Machine-learning estimates, not calculations

Crystal, Space group, Case, Functional, Remark, Result
alpha-quartz germania, -, Mg–Mn complex (MgGe–MnGe), ML-predicted HSE06, -, binding energy (positive if they attract) (Mg_Ge(-1) + Mn_Ge(0) → Mg_Ge–Mn_Ge(-1)) 1.52 eV
zircon-type hafnium silicate, "I41/amd, tetragonal", "Se interstitial migration, q=+2", ML-estimated HSE06, -, migration barrier 1.09 eV
zinc-blende SiGe, "F-43m, cubic", "C–Ga complex (CSi–GaSi), modeled as an ordered alloy", ML-HSE06, -, binding energy (positive if they attract) (Fermi level at the conduction band's bottom) 0.09 eV
rutile tin dioxide, "P42/mnm, tetragonal", F–Fe complex (F_O–Fe_i), surrogate HSE06, shallow levels aren't counted, transition level above valence band (+2/+1) 2.18 eV
3C-silicon carbide, "F-43m, cubic", "C-vacancy-assisted migration of C-site Mg, q=-4", ML-estimated r2SCAN, -, migration barrier 4.69 eV
beta-silicon nitride, -, Al–O complex (Al_Si–O_i), estimated HSE06, -, binding energy (positive if they attract) (Al_Si(0) + O_i(+1) → Al_Si–O_i(+1)) 0.81 eV
diamond cubic Si, Fd-3m, P on Si's site next to interstitial Fe, surrogate HSE06, shallow levels aren't counted, transition level above valence band (+1/0) 1.12 eV
baddeleyite-type hafnia, -, Co–Ni complex (Co_i–Ni_i), ML-estimated HSE06, -, binding energy (positive if they attract) (Co_i(+2) + Ni_i(+1) → Co_i–Ni_i(+3)) -0.26 eV